Estimates for ideal, clean interfaces

## P63/mmc WB2(0001) on I4/mcm Cr5B3(112)
ML-r2SCAN+rVV10 results
work of interfacial separation: 5.63 J/m²

## NaCl-type TbAs (100) on an A15 W (100) substrate
ML-r2SCAN+rVV10 results
work of interfacial separation: 2.67 J/m²